These notes report only estimates from a machine-learned model of what the named methods would give, not calculations or measurements. Some random noise has been added.

For the Fe_Si–Ga_Si pair in zinc-blende Si0.5Ge0.5 (F-43m, #216, ordered alloy phase), the association energy (positive = bound) for neutral pair from neutral constituents at the ML-predicted HSE06 level of theory is 0.5 eV.
The entry for an interface holding S impurities at 2.5e14 cm⁻² between Ni(111) and ZrO2(001) (baddeleyite type) (remark: this method failed a lab check: a work of adhesion's change between two substrates) records the ML-predicted r2SCAN+rVV10 relaxed separation work (lower of the values for leaving the impurity on the film or on the substrate) as 0.81 J/m².
System: the selenium-titanium pair (Se(O)–Ti(Al)) in alpha-Al2O3 (R-3c, No. 167); functional: ML-predicted HSE06; E_bind (isolated defects minus complex) for neutral pair from neutral constituents: 0.0 eV.
Using ML-predicted HSE06, we find that the E_bind (neutral pair from neutral constituents, > 0 is attractive) for the (Ti_B–Ni_i) defect complex in c-boron nitride is about 1.60 eV.
Q: What is the ML-predicted HSE06 association energy (positive if bound) for neutral defects for the hydrogen–ruthenium complex (H_i–Ru_i) in germanium? A: 1.91 eV.
With exchange and correlation described by ML-predicted r2SCAN+rVV10, the relaxed work of separation for an overlayer of Os(0001) on rhenium diboride-type ReB2(11-20) with C at a dose of 1.1e15 cm^-2 at the buried interface (remark: this method has passed no lab check, and failed one on pairs that react) is 4.1 J/m².
The ML-predicted r2SCAN prediction for the minimum segregation energy (interface minus semiconductor interior, at the most favourable site) of V3Si on SiGe(100) with Bi substituting for Si at the interface (remark: an idealized interface) is about -1.05 eV.
Based on ML-predicted r2SCAN+rVV10, the work of separation after relaxation for calcium hexaboride-type YB6(111) covered first with O at a coverage of 4.25 ML and then with K(110) (remark: this method has passed no lab check, and failed one on pairs that react) is estimated at about 1.2 J/m².
Evaluating the work of separation for TiN(001) deposited over 1/4 ML of Cl on CuAl2-type Ni2B(101) (remark: this method has passed no lab check, and failed one on pairs that react) with ML-predicted r2SCAN+rVV10 gives 1.16 J/m².
In the case of the Na interstitial at the interface that Ge(110) forms with ZrSi2 (remark: an idealized interface), the best-site segregation energy from ML-predicted r2SCAN is about -1.0 eV.
Turning to Se on Si's site next to Sr on Si's site in zinc-blende SiGe (F-43m, an ordered alloy), the ML-predicted HSE06 Eb for neutral pair from neutral constituents (> 0 is attractive) amounts to 2.1 eV.
If you need the interface segregation energy (lowest-energy interface site minus semiconductor bulk site) for the Nb/SiGe(110) heterointerface hosting one Li atom in an interstitial position (remark: an idealized interface), ML-predicted r2SCAN gives about -1.3 eV.
Our ML-predicted HSE06 estimate of the pairing energy (energy cost of separating the pair) for neutral defects for the vacancy–Se complex (V_O–Se_O) in rutile (TiO2) is 0.7 eV.
Checked the ML-predicted r2SCAN work of separation (relaxed, with the impurity staying on whichever surface gives the lower energy) for Al-ended 211 MAX-type V2AlC(0001) coated with Co(0001), with 2/3 ML of H at the boundary (remark: not checked against measurements) and got 2.8 J/m².
